Estimated by a model fitted to DFT

Crystal & Case & Functional & Migration barrier [eV] \\
\hline
3C-SiC & C-vacancy-assisted migration of C-site W, 1- charge state & surrogate DFT (r2SCAN) & 4.48 \\